Estimates, from a fitted model

ML-estimated band gap [eV]
Sr2InSbSe5: 1.89
Tb2Se1.2O1.8: 2.96
Cu6PO5Cl: 2.59
InV2ClO9: 2.84
EuGa₂Se₆Sn: 1.80
K2Cd(SeS3)2: 2.30
ZnBiAsO: 0.66
Rb₀.₉₁Cs₀.₀₉F: 9.94
CuCSNb₀.₀₈N₀.₉₂Br₀.₀₄: 3.08
Y₄GaSb₀.₉₂Bi₀.₀₈S₉: 2.08
Sr₃Cu₃Cr₄O₁₂: 1.33
K₀.₉Rb₀.₁Te: 1.36
Ni(HS)₂: 1.75
RbI₅(SbO₄)₂: 2.12
Y₀.₂La₀.₈TaO₄ [C2/c, no. 15]: 4.44
Ga₀.₉₃Al₀.₀₇N: 3.47